formula	symmetry	case	functional	remark	result
Ti3VO8	No. 21	-	ML-r²SCAN+U	without LO-TO splitting	highest optical phonon frequency at Γ 830 cm^-1
(001) Ag2BeSnSe4 surface	No. 121	-	ML-r²SCAN+rVV10	-	IP 4.89 eV
TbNi3B2	No. 191	-	ML-r²SCAN+rVV10	4f levels left out	predicted bandgap energy 0.00 eV
amorphous Si58Sr23Ta19 oxide	-	-	ML-r²SCAN+rVV10	a learned potential made the glass	elastic modulus 65 GPa
CaAgLaS3	No. 11	-	ML-r2SCAN meta-GGA	-	G-modulus 25.6 GPa
amorphous Ga7Ge9Se43Te41	-	-	ML-HSE06 hybrid DFT	a learned potential made the glass	predicted E_gap (excl. tail states) 1.55 eV
Mg2Zn3SeS4	No. 119	substitutional vanadium impurity at the Zn site	ML-DD-RSH-CAM	further charges may be stable	transition level ε(0/1+) measured from the VBM 2.09 eV
Al3InSiAs4	No. 31	-	ML-r2SCAN meta-GGA	-	static dielectric constant 11.7
Ca2LaNbO6	No. 7	substitutional Cr impurity at the Nb site (Cr_{Nb}), defect formation energy minimized over growth conditions	ML-r²SCAN with HSE06 band edges	further charges may be stable	ΔH_f (E_F = E_VBM + E_g/2) -0.05 eV
Ba15Te2W3O30	No. 194	-	ML-r2SCAN meta-GGA	-	mean κ_lat at 300 K with no phonon–isotope scattering (r2SCAN phonon BTE) 1.05 W/m-K
amorphous As51Ge30S19	-	-	ML-r2SCAN meta-GGA	a learned potential made the glass	static dielectric constant 17.2
cubic calcium fluoride (111)/rhombohedral cesium dichloroiodide (12-32) interface	-	-	ML-r²SCAN+rVV10	this method failed a lab check	interfacial work of separation 0.24 J/m^2